Surrogate-model predictions

Crystal; Method; Remark; Interface separation energy [J m-2]
P63/mcm Hf5Si3(10-10) on Fd-3m MgAl2O4(110); ML-r2SCAN+rVV10; this method failed a lab check: work of separation; 2.2